Estimates for ideal, clean interfaces

Formula & Functional & Remark & Interfacial work of separation [J/m²] \\
\hline
TaN(112̄0) [P6̄2m]/tetragonal BiOBr(001) & surrogate r²SCAN+rVV10 & this method failed a lab check: work of separation & 0.19 \\
Fm-3m Pd(110) on Fm-3m Ca(100) & surrogate r²SCAN+rVV10 & - & 3.74 \\
rock-salt NdTe(100)/antiperovskite Ti₃InN(110) & surrogate r²SCAN+rVV10 & - & 2.13 \\
tetragonal MnAl(001)/AlB2-type YSi₂(112̄0) & surrogate r²SCAN+rVV10 & - & 2.83 \\